## a-(Al0.62Lu0.23Y0.15)2O3
ML-r2SCAN with HSE06's shift results
remark: a learned potential made the glass; this method failed a lab check
predicted band gap energy by the Tauc method: 5.64 eV

## amorphous Cr88Si6La6 oxide
ML-r2SCAN with HSE06's shift results
remark: a learned potential made the glass; this method failed a lab check
predicted band gap energy by the Tauc method: 3.76 eV

## amorphous Ir53Y32La9Ti6 oxide
ML-r2SCAN with HSE06's shift results
remark: a learned potential made the glass; this method failed a lab check
predicted band gap energy by the Tauc method: 3.76 eV

## amorphous Al47Si37Li16 oxide
ML-r2SCAN with HSE06's shift results
remark: a learned potential made the glass; this method failed a lab check
predicted band gap energy by the Tauc method: 6.24 eV

## amorphous Sb55Ti27Ca18
ML-r2SCAN with HSE06's shift results
remark: a learned potential made the glass; this method failed a lab check
predicted band gap energy by the Tauc method: 1.56 eV

## amorphous Ge81Ga19 oxide
ML-r2SCAN with HSE06's shift results
remark: a learned potential made the glass; this method failed a lab check
predicted band gap energy by the Tauc method: 4.38 eV

## a-Si-Al-B-O (cation ratio Si:Al:B = 79:14:7)
ML-r2SCAN with HSE06's shift results
remark: a learned potential made the glass; this method failed a lab check
predicted band gap energy by the Tauc method: 7.36 eV

## a-Si33.7Al4.2O39.1N23
ML-r2SCAN with HSE06's shift results
remark: a learned potential made the glass; this method failed a lab check
predicted band gap energy by the Tauc method: 5.45 eV

## a-Bi34.9Y10.4O27.9N26.8
ML-r2SCAN with HSE06's shift results
remark: a learned potential made the glass; this method failed a lab check
predicted band gap energy by the Tauc method: 2.12 eV

## a-Si22.1B11.4Y4.6O49.6N12.4
ML-r2SCAN with HSE06's shift results
remark: a learned potential made the glass; this method failed a lab check
predicted band gap energy by the Tauc method: 5.48 eV

## amorphous Ti7Si3 alloy
ML-r2SCAN with HSE06's shift results
remark: a learned potential made the glass; this method failed a lab check
predicted band gap energy by the Tauc method: 3.03 eV

## a-Ta-B-O (cation ratio Ta:B = 83:17)
ML-r2SCAN with HSE06's shift results
remark: a learned potential made the glass; this method failed a lab check
predicted band gap energy by the Tauc method: 4.72 eV

## amorphous Mg56Hf33Al11 oxide
ML-r2SCAN with HSE06's shift results
remark: a learned potential made the glass; this method failed a lab check
predicted band gap energy by the Tauc method: 5.45 eV

## a-Si-Ga-La-O (cation ratio Si:Ga:La = 76:14:10)
ML-r2SCAN with HSE06's shift results
remark: a learned potential made the glass; this method failed a lab check
predicted band gap energy by the Tauc method: 6.37 eV

## a-Al-Si-Y-O (cation ratio Al:Si:Y = 60:34:6)
ML-r2SCAN with HSE06's shift results
remark: a learned potential made the glass; this method failed a lab check
predicted band gap energy by the Tauc method: 6.20 eV

## amorphous Mo42Ba25Ta17Nb16 oxide
ML-r2SCAN with HSE06's shift results
remark: a learned potential made the glass; this method failed a lab check
predicted band gap energy by the Tauc method: 4.29 eV

## amorphous Zr81Cu19 oxide
ML-r2SCAN with HSE06's shift results
remark: a learned potential made the glass; this method failed a lab check
predicted band gap energy by the Tauc method: 4.38 eV

## a-Te-Si-Se-Sb (44 at.% Si, 6 at.% Se and 4 at.% Sb, balance Te)
ML-r2SCAN with HSE06's shift results
remark: a learned potential made the glass; this method failed a lab check
predicted band gap energy by the Tauc method: 1.18 eV

## a-Sn-Ge-Zn-Al-O (cation ratio Sn:Ge:Zn:Al = 75:14:8:3)
ML-r2SCAN with HSE06's shift results
remark: a learned potential made the glass; this method failed a lab check
predicted band gap energy by the Tauc method: 2.35 eV

## a-Zr-Nb-O (cation ratio Zr:Nb = 70:30)
ML-r2SCAN with HSE06's shift results
remark: a learned potential made the glass; this method failed a lab check
predicted band gap energy by the Tauc method: 4.40 eV

## a-Ge-Te-Se (40 at.% Te and 14 at.% Se, balance Ge)
ML-r2SCAN with HSE06's shift results
remark: a learned potential made the glass; this method failed a lab check
predicted band gap energy by the Tauc method: 0.44 eV

## a-P-W-O (cation ratio P:W = 81:19)
ML-r2SCAN with HSE06's shift results
remark: a learned potential made the glass; this method failed a lab check
predicted band gap energy by the Tauc method: 4.32 eV

## a-As-Te-Se-In (24 at.% Te, 21 at.% Se and 14 at.% In, balance As)
ML-r2SCAN with HSE06's shift results
remark: a learned potential made the glass; this method failed a lab check
predicted band gap energy by the Tauc method: 0.91 eV

## a-Ti-Y-Zr-Si-O (cation ratio Ti:Y:Zr:Si = 55:26:17:2)
ML-r2SCAN with HSE06's shift results
remark: a learned potential made the glass; this method failed a lab check
predicted band gap energy by the Tauc method: 4.28 eV

## amorphous Sb48Ge4S48
ML-r2SCAN with HSE06's shift results
remark: a learned potential made the glass; this method failed a lab check
predicted band gap energy by the Tauc method: 0.98 eV

## a-Te-Sb-Nb (17 at.% Sb and 15 at.% Nb, balance Te)
ML-r2SCAN with HSE06's shift results
remark: a learned potential made the glass; this method failed a lab check
predicted band gap energy by the Tauc method: 0.78 eV

## a-Sb-Te-Sn (32 at.% Te and 14 at.% Sn, balance Sb)
ML-r2SCAN with HSE06's shift results
remark: a learned potential made the glass; this method failed a lab check
predicted band gap energy by the Tauc method: 0.27 eV

## a-Hf20.6Sc14.4Al6.2O32.4N26.5
ML-r2SCAN with HSE06's shift results
remark: a learned potential made the glass; this method failed a lab check
predicted band gap energy by the Tauc method: 3.46 eV

## a-Si-Nb-O (cation ratio Si:Nb = 93:7)
ML-r2SCAN with HSE06's shift results
remark: a learned potential made the glass; this method failed a lab check
predicted band gap energy by the Tauc method: 5.46 eV

## a-Te-Sb-Se (33 at.% Sb and 27 at.% Se, balance Te)
ML-r2SCAN with HSE06's shift results
remark: a learned potential made the glass; this method failed a lab check
predicted band gap energy by the Tauc method: 0.80 eV

## a-In-Te-O (cation ratio In:Te = 86:14)
ML-r2SCAN with HSE06's shift results
remark: a learned potential made the glass; this method failed a lab check
predicted band gap energy by the Tauc method: 2.31 eV

## a-Ba-Mg-Si-Zr-O (cation ratio Ba:Mg:Si:Zr = 31:27:22:20)
ML-r2SCAN with HSE06's shift results
remark: a learned potential made the glass; this method failed a lab check
predicted band gap energy by the Tauc method: 5.45 eV